Properties predicted by machine learning for materials that may not exist.

Al₃La₅N (P6₃/mcm)
functional: ML-DFT-LDA
shear modulus: 24.3 GPa

NiSn(PO4)2 (R3)
functional: ML-r²SCAN+U
shear modulus: 59 GPa